Task: estimate the ML model of a learned potential result for amorphous Se43As27Te16Ge8Si6.
Answer: density 4.28 g/cm³

Q: What does an ML model of a learned potential give for amorphous As37Se32Sb31?
A: The density is 5.14 g/cm³.

Task: estimate the ML model of a learned potential result for amorphous Si47S27Se26.
Answer: density 2.54 g/cm³

Q: What does an ML model of a learned potential give for amorphous As26Sb8Se42Te24?
A: The density is 4.86 g/cm³.

Task: estimate the ML model of a learned potential result for amorphous La0.6Si0.35Ta0.05O1.39N0.23.
Answer: density 5.38 g/cm³

Task: estimate the ML model of a learned potential result for amorphous SiO2-SrO-Y2O3 (molar ratio 65.6:30.2:4.2).
Answer: density 3.21 g/cm³

Task: estimate the ML model of a learned potential result for amorphous Al2O3-Y2O3 (30 mol% Y2O3, balance Al2O3).
Answer: density 3.72 g/cm³

Task: estimate the ML model of a learned potential result for amorphous Te76As10Sb7Se7.
Answer: density 5.72 g/cm³

Q: What does an ML model of a learned potential give for amorphous As65Se19S16?
A: The density is 4.04 g/cm³.

Task: estimate the ML model of a learned potential result for amorphous Se34Ge27Te22Si15As2.
Answer: density 4.31 g/cm³

Q: What does an ML model of a learned potential give for amorphous La40Sr38Si22 oxide?
A: The density is 4.86 g/cm³.

Task: estimate the ML model of a learned potential result for amorphous Te85Si15.
Answer: density 5.14 g/cm³

Q: What does an ML model of a learned potential give for amorphous Sb4Si4Ga73Se19?
A: The density is 4.76 g/cm³.

Q: What does an ML model of a learned potential give for amorphous Mg45Sr44Al11 oxynitride with 32% N?
A: The density is 3.74 g/cm³.

Task: estimate the ML model of a learned potential result for amorphous Sb50Se50.
Answer: density 5.38 g/cm³

Task: estimate the ML model of a learned potential result for amorphous Si0.74La0.26O1.18N0.46.
Answer: density 3.74 g/cm³

Q: What does an ML model of a learned potential give for amorphous Ge16Se69S15?
A: The density is 3.69 g/cm³.

Q: What does an ML model of a learned potential give for amorphous Se50S24As20Sb6?
A: The density is 3.89 g/cm³.

Q: What does an ML model of a learned potential give for amorphous S56Ge33Sc11?
A: The density is 3.18 g/cm³.

Q: What does an ML model of a learned potential give for amorphous Sb35S31Se20Ga14?
A: The density is 4.71 g/cm³.

Q: What does an ML model of a learned potential give for amorphous Al63Sr22Si15 oxide?
A: The density is 3.17 g/cm³.

Task: estimate the ML model of a learned potential result for amorphous Si62Al29Ta9 oxide.
Answer: density 2.78 g/cm³

Q: What does an ML model of a learned potential give for amorphous Al49Si38Mg13 oxide?
A: The density is 2.60 g/cm³.

Q: What does an ML model of a learned potential give for amorphous Al73Sc14Sb13 oxide?
A: The density is 3.43 g/cm³.

Q: What does an ML model of a learned potential give for amorphous S73Sb12As11Si4?
A: The density is 2.85 g/cm³.

Task: estimate the ML model of a learned potential result for amorphous Se70Ge18Ho12.
Answer: density 4.35 g/cm³

Task: estimate the ML model of a learned potential result for amorphous Se50Ge16As13Si12Te9.
Answer: density 4.00 g/cm³

Q: What does an ML model of a learned potential give for amorphous Si43Mg33Sc24 oxynitride with 22% N?
A: The density is 3.01 g/cm³.

Task: estimate the ML model of a learned potential result for amorphous Sc2O3-SiO2-Al2O3 (molar ratio 37.8:42.5:19.7).
Answer: density 3.16 g/cm³

Q: What does an ML model of a learned potential give for amorphous Si0.59Ta0.41O2.01N0.13?
A: The density is 4.23 g/cm³.

Task: estimate the ML model of a learned potential result for amorphous Al2O3-Sc2O3-TiO2-SiO2 (molar ratio 40.4:35.1:19.3:5.3).
Answer: density 3.41 g/cm³

Task: estimate the ML model of a learned potential result for amorphous Al0.62Si0.33Sc0.05O0.83N0.56.
Answer: density 2.95 g/cm³